Rough figures, taken from calculations and perturbed at random

Compound & Space group & System & Functional & Remark & Result \\
\hline
alpha-Al2O3 & R-3c & C on O's site next to a vacancy of O & approximate hybrid DFT (HSE06) & C_O–v_O(+5) can rearrange into a lower defect; C_O–v_O(+5) may not be converged; C_O–v_O(+4) may not be converged & charge-state transition level (+5/+4) referenced to the VBM 0.51 eV \\
C & Fd-3m & Mg on C's site next to a vacancy of C & approximate hybrid DFT (HSE06) & Mg_C–v_C(-3) may not be converged & pairing energy for Mg_C (q = -2) + V_C (q = -1) → (Mg_C–V_C) (q = -3) (positive means attraction) 6.3 eV \\
zinc-blende GaAs & F-43m & As on Ga's site next to Cu on Ga's site & approximate hybrid DFT (HSE06) & - & charge-state transition level (+1/0) referenced to the VBM -0.13 eV \\
hafnon (HfSiO4) & - & F_O–H_i complex & approximate hybrid DFT (HSE06) & some electrons of F_O–H_i(-4) may be the host's own; the host may rearrange around F_O(-1) & pairing energy for EF at the CBM (positive means attraction) 0.48 eV \\
diamond cubic Si & - & Ge_Si–C_i complex & approximate hybrid DFT (HSE06) & - & pairing energy for Ge_Si (q = 0) + C_i (q = +1) → (Ge_Si–C_i) (q = +1) (positive means attraction) -0.14 eV \\
wurtzite AlN & P6_3mc, no. 186 & C_N–C_N complex & approximate hybrid DFT (HSE06) & - & pairing energy for neutral pair from neutral constituents (positive means attraction) 0.88 eV \\
Ni & Fm-3m & Ge migration by the vacancy mechanism, fcc, on Ni's site, paired with a vacancy of Ni & approximate DFT (r2SCAN) & - & ΔEm for 3D migration 1.04 eV \\
alpha-quartz SiO2 & P3221 & B on Si's site next to interstitial Na & approximate hybrid DFT (HSE06) & - & pairing energy for neutral pair from neutral constituents (positive means attraction) 7.21 eV \\
SiC & F-43m & Cr migration by the interstitial mechanism, 3C, charge +1, unpaired electrons: 5 & approximate hybrid DFT (HSE06) & - & ΔEm for 3D migration 3.32 eV \\
beta-Si3N4 & - & Ti_Si–V_Si complex & approximate hybrid DFT (HSE06) & Ti_Si–v_Si(0) can rearrange into a lower defect; the host may rearrange around Ti_Si–v_Si(0); Ti_Si–v_Si can rearrange into a lower defect; v_Si can rearrange into a lower defect & pairing energy for neutral pair from neutral constituents (positive means attraction) 1.14 eV \\
ordered Hf0.5Zr0.5O2 & Pc, no. 7 & Mg_Hf–W_Hf complex, ordered alloy & approximate hybrid DFT (HSE06) & the host may rearrange around Mg_Hf–W_Hf(+2) & charge-state transition level (+2/+1) referenced to the VBM 0.76 eV \\
zinc selenide ZnSe & F-43m, no. 216 & interstitial aluminum diffusion, zinc-blende, 1+ charge state & approximate hybrid DFT (HSE06) & - & ΔEm for 3D migration 1.21 eV \\
indium gallium zinc oxide InGaZnO4 & P2/m, no. 10 & Zn_Ga–V_In complex, ordered alloy & approximate hybrid DFT (HSE06) & Zn_Ga–v_In(0) can rearrange into a lower defect; the host may rearrange around Zn_Ga–v_In(0); Zn_Ga–v_In can rearrange into a lower defect; the host may rearrange around v_In(0) & pairing energy for Zn_Ga (q = 0) + V_In (q = 0) → (Zn_Ga–V_In) (q = 0) (positive means attraction) 0.55 eV \\
BN & F-43m, no. 216 & interstitial gallium diffusion, zinc-blende, 1+ charge state & approximate DFT (r2SCAN) & - & ΔEm for 3D migration 5.63 eV \\
bixbyite In2O3 & Ia-3 & Mg on In's site next to Zr on In's site & approximate hybrid DFT (HSE06) & - & pairing energy for Mg_In (q = 0) + Zr_In (q = +1) → (Mg_In–Zr_In) (q = +1) (positive means attraction) 0.09 eV \\
HfO2 & Pca21 & Al on Hf's site next to Sr on Hf's site & approximate hybrid DFT (HSE06) & the host may rearrange around Al_Hf–Sr_Hf(-1) & charge-state transition level (-1/-3) referenced to the VBM 1.88 eV \\
wurtzite GaN & P6_3mc, no. 186 & B_Ga–Li_i complex & approximate hybrid DFT (HSE06) & - & pairing energy for EF at the VBM (positive means attraction) 0.37 eV \\
titanium carbide TiC & Fm-3m, no. 225 & migration of the Pt_Ti–V_Ti pair, rock-salt & approximate DFT (r2SCAN) & The search reached its limit of time before it had tried every likely hop, so a lower path is likelier than usual; In r2SCAN the search met a form with two or more host atoms on other elements' sites, 3.2 eV under the path's top; The C atoms round a vacancy of Ti can bond to each other in many ways, of which a search meets only some & ΔEm for 3D migration 6.18 eV \\
magnesium oxide MgO & Fm-3m, no. 225 & interstitial tin diffusion, rock-salt, 2+ charge state & approximate DFT (r2SCAN) & - & ΔEm for 3D migration 1.87 eV \\
ZrO2 & P21/c & Mg migration by the interstitial mechanism, monoclinic, charge +2 & approximate hybrid DFT (HSE06) & - & ΔEm for 3D migration 2.24 eV \\
cubic Y2O3 & Ia-3 & F on O's site next to interstitial O & approximate hybrid DFT (HSE06) & the host may rearrange around F_O–O_i(0) & pairing energy for neutral pair from neutral constituents (positive means attraction) 3.08 eV \\
InP & F-43m & As migration by the interstitial mechanism, zinc-blende, charge +1 & approximate hybrid DFT (HSE06) & The lowest form's or the saddle's largest moves, in the smaller cell and then in HSE06, add up to over 0.8 Å, so HSE06's value is less sure & ΔEm for 3D migration 0.74 eV \\
tin oxide SnO2 & P4_2/mnm, no. 136 & interstitial silver diffusion, rutile, 2+ charge state, unpaired electrons: 1 & approximate DFT (r2SCAN) & - & migration energy barrier along the [0 0 1] direction 0.38 eV \\